Compound & Method & Unrelaxed work of separation W$_{sep}$ [J m⁻²] \\
\hline
monolayer Bi2Te3 on Pd(111) & ML-r²SCAN+rVV10 & 1.86 \\
VSe$_2$–1L MoSe$_2$ interface & ML-r²SCAN+rVV10 & 0.32 \\
VSe$_2$–1L WSe$_2$ interface & ML-r²SCAN+rVV10 & 0.31 \\
Fe(100)–1L TiS$_3$ interface & ML-r²SCAN+rVV10 & 4.22 \\
Td-WTe$_2$–1L HfS$_2$ interface & ML-r²SCAN+rVV10 & 0.25 \\
monolayer Bi2Te3 on HfN(100) & ML-r²SCAN+rVV10 & 1.39 \\
CoSi$_2$(111)–1L GeSe interface & ML-r²SCAN+rVV10 & 1.22 \\
TiN(110)–1L α-In$_2$Se$_3$ (tetrahedral In down) interface & ML-r²SCAN+rVV10 & 2.77 \\